Q: What does ML-HSE06 give for TlGa8In7As16 (space group I-42m)?
A: The heat of formation is -0.4 eV per atom.